Surrogate-model predictions

[ML-DFT-HSE06] alpha-beryllium oxide, B_Be-Ta_Be associate: complex binding energy (isolated defects minus complex) for EF = Ev + Eg/2 = -0.27 eV